Rough figures, taken from calculations and perturbed at random

According to approximate r²SCAN, interstitial vanadium diffusion in polar orthorhombic hafnium(IV) oxide (+5 charge state) has a migration barrier (along [0 0 1]) of 1.95 eV. At the approximate HSE06 level, S on N's site next to Sn on Ga's site in wurtzite GaN in P63mc shows a binding energy (positive if they attract) (Fermi level at mid-gap) of -0.81 eV. According to approximate r²SCAN, Sn migration by the interstitial mechanism in SiC in F-43m (3C, charge +2) (remark: The final single points moved r2SCAN's barrier by +0.29 eV, so it depends on the k-points, or on which electronic state a run finds; In r2SCAN another form that isn't compact lies up to 0.3 eV below the one that the barrier counts from; At the lowest form or the saddle a carrier is only weakly bound, and spreads over much of the supercell; At the highest saddle the closed shell isn't the lowest electronic state) has a migration barrier (in all three dimensions) of 4.12 eV. According to approximate HSE06, Ge on Si's site next to Sn on Si's site in diamond cubic Si in Fd-3m has a binding energy (positive if they attract) (Ge_Si(0) + Sn_Si(0) → Ge_Si–Sn_Si(0)) of 0.11 eV. According to approximate HSE06, the (V_Ga–B_Ga) defect complex in zinc-blende gallium monoarsenide in F4̄3m (remark: B_Ga–v_Ga can rearrange into a lower defect; v_Ga can rearrange into a lower defect) has a binding energy (positive if they attract) (B_Ga(0) + v_Ga(-3) → B_Ga–v_Ga(-3)) of -0.05 eV. At the approximate HSE06 level, the (La_Zr–Ca_Zr) defect complex in monoclinic zirconium(IV) oxide in P2₁/c (remark: the host may rearrange around Ca_Zr–La_Zr(0); the host may rearrange around Ca_Zr(0)) shows a binding energy (positive if they attract) (Ca_Zr(0) + La_Zr(0) → Ca_Zr–La_Zr(0)) of 0.4 eV. According to approximate HSE06, the (Fᵢ–N_O) defect complex in indium gallium zinc oxide in P2/m (ordered alloy phase) (remark: N_O–F_i(+2) can rearrange into a lower defect; N_O–F_i can rearrange into a lower defect; the host may rearrange around N_O(+3); N_O(+3) may not be converged; F_i can rearrange into a lower defect) has a binding energy (positive if they attract) (N_O(+3) + F_i(-1) → N_O–F_i(+2)) of 1.45 eV. According to approximate HSE06, Al on C's site next to B on C's site in C in Fd-3m has a binding energy (positive if they attract) (Al_C(+1) + B_C(-1) → Al_C–B_C(0)) of 1.88 eV. At the approximate HSE06 level, the (Zr_Al–Be_Al) defect complex in 2H-aluminium nitride shows a binding energy (positive if they attract) (between neutral defects) of 4.32 eV.